{"compound": "ScBO3", "space_group": "R-3c", "method": "ML-DFT-HSE06", "static dielectric constant": 12.3}
{"compound": "P21/m HfSe3(001) on C2/c Nb2O5(100)", "method": "ML-r2SCAN+rVV10 with HSE06 band edges", "valence offset (film less substrate) [eV]": 2.77}
{"compound": "Fe3RhPt", "space_group": "Cmmm", "system": "Pt and Rh on each other's sites, charge: 0", "method": "ML-DFT-r2SCAN", "energy to exchange two nearby atoms [eV]": -0.02}
{"compound": "Na4CdAsP", "space_group": "R3m", "method": "ML-DFT-r2SCAN", "shear modulus [GPa]": 15.2}
{"compound": "Lu3MgO", "space_group": "Pm-3m, no. 221", "method": "ML-r2SCAN, quasi-harmonic to first order", "mean linear thermal expansion at 300 K by r2SCAN [10⁻⁶/K]": 11.0}
{"compound": "amorphous Zr71Al13Si11Hf5 oxide", "method": "ML-r2SCAN+rVV10", "remark": "a learned potential made the glass", "formation energy [eV/atom]": -3.54}
{"compound": "La5PdBi3", "space_group": "P6_3/mcm, no. 193", "method": "ML-DFT-PBEsol", "shear modulus [GPa]": 24.9}
{"compound": "Bi3H12RhC9O10", "space_group": "Cmc2_1, no. 36", "method": "ML-DFT-HSE06", "estimated band gap [eV]": 3.56}
{"compound": "Ni5Ga3 on top of 4H-SiC(000-1)", "method": "ML-DFT-r2SCAN", "interface energy [J/m²]": 1.41}
{"compound": "NaAuThTe3", "space_group": "Cmcm", "method": "ML-DFT-HSE06", "estimated band gap [eV]": 1.51}
{"compound": "C222_1 Y3TaO7(100) on P4/nmm PbClF(001)", "method": "ML-r2SCAN+rVV10 with HSE06 band edges", "valence offset (film less substrate) [eV]": 1.02}
{"compound": "NaMg2InS4", "space_group": "I-42m, no. 121", "method": "ML-r2SCAN+rVV10", "formation energy [eV/atom]": -1.35}
{"compound": "amorphous Mg-Y-La-O-N (cation ratio Mg:Y:La = 57:34:9, N/(N+O) = 0.22)", "method": "ML-DFT-r2SCAN", "remark": "a learned potential made the glass", "static dielectric constant": 16.6}
{"compound": "Cs5Mn2S4Br", "space_group": "I4mm, no. 107", "method": "ML-DFT-r2SCAN", "estimated band gap [eV]": 2.42}
{"compound": "amorphous Al–Si–S (13 at.% Al, 45 at.% Si and 42 at.% S)", "method": "ML-r2SCAN+rVV10", "remark": "a learned potential made the glass", "density [g/cm³]": 2.36}
{"compound": "Ba2SrO3", "space_group": "Immm, no. 71", "system": "F_O", "method": "ML-r2SCAN with HSE06 band edges", "remark": "further charges may be stable", "transition level above valence band (+1/0) [eV]": 3.54}
{"compound": "amorphous Ge–Te–Se (18 at.% Ge, 31 at.% Te and 51 at.% Se)", "method": "ML-r2SCAN with HSE06's shift", "remark": "a learned potential made the glass; this method failed a lab check", "estimated Tauc gap [eV]": 1.11}
{"compound": "Cu4SeTe3", "space_group": "P-43m, no. 215", "method": "ML-DFT-r2SCAN", "shear modulus [GPa]": 10.9}
{"compound": "Au8WRuBi6F48", "space_group": "P-1", "method": "ML-r2SCAN+rVV10", "formation energy [eV/atom]": -1.94}
{"compound": "ZnGa2N2", "space_group": "R-3m, no. 166", "method": "ML-DFT-r2SCAN", "formation energy [eV/atom]": -0.20}
{"compound": "I4_1/a BaMoO4(101) with a F-43m ZnS(100) overlayer, coincidence cell 2", "method": "ML-r2SCAN+rVV10", "remark": "this method failed a lab check", "work of separation [J/m²]": 0.71}
{"compound": "Ba2Cu2HfS5", "space_group": "C2/m", "system": "S migration by the vacancy mechanism, charge: -2, path: the easiest", "method": "ML-HSE06 on a learned potential's paths", "migration barrier [eV]": 1.09}
{"compound": "GaAl3P4", "space_group": "P-43m, no. 215", "method": "ML-DFT-r2SCAN", "mean linear thermal expansion at 300 K [ppm/K]": 3.9}
{"compound": "MgAu12In3", "space_group": "P4/mmm, no. 123", "method": "ML-DFT-r2SCAN", "estimated band gap [eV]": 0.00}
{"compound": "Zr15FePb13", "space_group": "Ima2", "method": "ML-DFT-PBEsol", "estimated band gap [eV]": 0.00}
{"compound": "Mg2SiTe4", "space_group": "I-42m", "method": "an ML model of an optimally tuned hybrid with spin-orbit coupling", "estimated band gap [eV]": 2.89}
{"compound": "Si0.21875Ge0.78125/Si0.125Ge0.875 heterojunction, strained to Si (110)", "method": "ML-HSE06 + spin-orbit coupling", "remark": "this method failed a lab check", "electron barrier from the first layer into the second [eV]": 0.01}
{"compound": "AgMgNiF6", "space_group": "C2/c, no. 15", "system": "(0 1 0) facet, from the bulk band edges", "method": "ML-r2SCAN+U", "ionization energy [eV]": 7.08}
{"compound": "La6WO12", "space_group": "P4_2/mnm, no. 136", "method": "ML-DFT-r2SCAN", "static dielectric constant": 26.8}
{"compound": "LiRbHfO3", "space_group": "P1", "method": "ML-DFT-r2SCAN", "mean electron effective mass [m_e]": 0.59}
{"compound": "LiSbTe4Au", "space_group": "R-3m", "method": "ML-DFT-PBEsol", "phonon-limited resistivity at 300 K [μΩ cm]": 67}
{"compound": "AuInMoS4", "space_group": "P1, no. 1", "method": "ML-r2SCAN+rVV10", "mean electron effective mass [m_e]": 0.84}